amorphous SiO2/HfO2 with an oxide layer of 50% B and 50% V by ML-r²SCAN (remark: a learned potential made the glass; this method failed a lab check; the HfO2 is largely crystalline) -> ΔVt -0.195 V
VRh on Ga2AsSb(110) by ML-r²SCAN -> interface energy 0.31 J/m2
ScAlO<sub>3</sub>(100)/CaGe<sub>2</sub>O<sub>5</sub>(10-1) interface, lattice match 3 by ML-r2SCAN+rVV10 (remark: this method failed a lab check) -> ideal work of separation 1.89 J/m2
Si/MgS interface (substrate: Si<sub>0.25</sub>Ge<sub>0.75</sub>(001)) by ML-HSE06+SOC (remark: this method failed a lab check) -> valence band offset of Si with respect to MgS 2.23 eV
rubidium strontium titanium oxide Rb<sub>2</sub>SrTi<sub>15</sub>O<sub>33</sub> [Pnma, orthorhombic], vacancy-mediated Ti self-diffusion, ion charge: 2, path: the easiest by ML-r2SCAN on a learned potential's paths -> E<sub>m</sub> 2.01 eV
As<sub>0.33</sub>Te<sub>0.67</sub> glass by ML-HSE06 (remark: a learned potential made the glass) -> estimated band gap (tail states excluded) 1.26 eV
monolayer antimonene on Tl(0001) by ML-r2SCAN+rVV10 with HSE06 band edges (remark: this method failed a lab check) -> Schottky barrier to the conduction band 0.55 eV
In solute in hcp Co at 600 K by ML-r²SCAN -> ΔG<sub>seg</sub> (bulk → GB) -0.59 eV
strontium calcium vanadium oxide Sr<sub>2</sub>Ca<sub>3</sub>V<sub>3</sub>O<sub>13</sub> [P-1, triclinic] by ML-r2SCAN+rVV10 -> effective mass of holes 11.1 m_0
AgK2ScV2O8 [P-3m1], (0001) surface by ML-r²SCAN -> IP 5.79 eV
HfOSe [P4/nmm, tetragonal], temperature: 300 by ML-r2SCAN+rVV10 -> κ<sub>L</sub> (avg., isotopically pure, 300 K, r2SCAN-BTE) 12.7 W/mK
francium potassium gadolinium fluoride Fr<sub>2</sub>KGdF<sub>6</sub> [P-1, triclinic] by ML-GW (G0W0 from r2SCAN) -> estimated bandgap 9.91 eV
CuMnO<sub>4</sub>SnZn [P2/c, monoclinic] by ML-r2SCAN+rVV10 -> ΔE<sub>f</sub> -1.51 eV atom⁻¹
amorphous Hf47Al45Y8 oxide by ML-r²SCAN (remark: a learned potential made the glass) -> static k value 14.6
SiAlBaYO<sub>x</sub>N<sub>y</sub> glass (Si:Al:Ba:Y = 60:21:13:6, O:N = 93:7) by ML-r2SCAN with HSE06's shift (remark: a learned potential made the glass; this method failed a lab check) -> estimated band gap energy by the Tauc method 6.01 eV
Ti<sub>3</sub>Ag<sub>2</sub>Au<sub>4</sub> intermetallic [Cmmm, orthorhombic], (0 1 0)-oriented surface by ML-r²SCAN -> fluorine adsorption energy calculated with the r²SCAN functional -0.61 eV
cobalt manganese oxide Co<sub>6</sub>Mn<sub>2</sub>O<sub>9</sub> [P-31c, trigonal], (2-1-14)-oriented surface by ML-r²SCAN -> IP 4.08 eV
GaN covered by amorphous Zn<sub>0.6</sub>Al<sub>0.4</sub>O<sub>1.2</sub> by ML-r2SCAN with hybrid band edges (remark: a learned potential made the glass; this method failed a lab check) -> electron tunneling barrier 0.66 eV
BaPtAgIn intermetallic [R3m, rhombohedral], (01-18)-oriented surface by ML-PBEsol -> work function φ 3.22 eV
Pt<sub>2</sub>Ge(10-10) contact to Mg<sub>4</sub>Ta<sub>2</sub>O<sub>9</sub>(0001) by ML-r2SCAN+rVV10 with HSE06 band edges (remark: this method failed a lab check) -> Schottky barrier to the conduction band 2.92 eV
amorphous Co79B13Pd8 by ML-r²SCAN (remark: a learned potential made the glass) -> formation energy relative to the pure elements 0.09 eV atom⁻¹
In0.75Al0.25P/In0.1875Ga0.8125Sb on InSb(001) by ML-HSE06+SOC (remark: this method failed a lab check) -> conduction band offset of In<sub>0.1875</sub>Ga<sub>0.8125</sub>Sb with respect to In<sub>0.75</sub>Al<sub>0.25</sub>P 0.12 eV
ML WS<sub>2</sub> covered by amorphous Zr<sub>0.3</sub>Ti<sub>0.7</sub>O<sub>2</sub> by ML-r2SCAN with hybrid band edges (remark: a learned potential made the glass; this method failed a lab check) -> electron tunneling barrier 0.29 eV
Cr<sub>2</sub>Ir<sub>2</sub>Mn<sub>2</sub>VW [F-43m, cubic] by ML-r²SCAN -> ΔE<sub>f</sub> -0.19 eV atom⁻¹